1. La<sub>8</sub>As<sub>5</sub>Te<sub>3</sub> [R-3m]: ML-r2SCAN+rVV10 elastic constant C<sub>13</sub> 51 GPa
2. VMnAs [Pnma]: ML-r²SCAN elastic constant C<sub>13</sub> 55 GPa
3. Mg<sub>2</sub>ZrPt<sub>4</sub>Ga [P4/mmm]: ML-r²SCAN elastic constant C<sub>13</sub> 137 GPa
4. LaCaB<sub>3</sub>S<sub>7</sub> [Cmme]: ML-r²SCAN elastic constant C<sub>13</sub> 39 GPa